Machine-learning estimates, not calculations

GaAs, H–Be defect pair (Hᵢ–Be_Ga)
functional: surrogate HSE06
association energy (isolated defects minus complex) for neutral defects: 2.09 eV